At the ML-r2SCAN meta-GGA level, F1 O3 Rb1 Se1 (P-1, No. 2) shows a predicted band gap of 4.37 eV.
According to ML-HSE06 hybrid DFT, ordered Mg0.5Zn0.5Te (R3m, No. 160) has a predicted band gap of 2.37 eV.
At the ML-r2SCAN meta-GGA level, Ta2Si on an AlP(001) substrate shows an interface energy per unit area of 1.40 J/m^2.
At the ML-r²SCAN+rVV10 level, F2 H14 O3 Se20 (P-1, No. 2) shows a predicted band gap of 1.69 eV.
At the ML-r2SCAN meta-GGA level, LaH2 on a GaN(10-10) substrate shows an interface energy per unit area of 0.41 J/m^2.
At the ML-r2SCAN meta-GGA level, Ca1 Fe4 Ge4 Y1 (P4/mmm, No. 123) shows a modulus of elasticity in shear of 50 GPa.
According to ML-r²SCAN with HSE06 band edges, the Ge(Sc) defect in Mo3 O12 Sc2 (Pba2, No. 32) (optimal growth conditions for forming the defect) (remark: further charges may be stable) has a defect formation energy at mid-gap of 0.09 eV.
According to ML-r2SCAN meta-GGA, Be1 Cd1 In4 S4 Se4 (P2/c, No. 13) has an electronic dielectric permittivity εel (r2SCAN meta-GGA) of 6.91.
According to ML-r2SCAN meta-GGA, NbV in contact with Al2O3, interfacial oxygen 4.5 nm⁻² (remark: a learned potential made the glass) has a work of separation W_sep without relaxation of 2.31 J/m^2.
At the ML-r²SCAN+rVV10 with HSE06 band edges level, Pmc21 ScAlN2(010) [wurtzite (10-10)] on P3221 SiO2(10-10) shows a VBO (film − the substrate) of 2.67 eV.
According to ML-HSE06 hybrid DFT, the (22-1) ordered CdSnAs1.5P0.5 surface (C2, No. 5) (from the bulk band edges) has an IP of 5.22 eV.
At the ML-r²SCAN, quasi-harmonic to first order level, K1 N3 (R-3m, No. 166) shows a mean linear thermal expansion coefficient at 300 K from r2SCAN of 37.2 ppm/°C.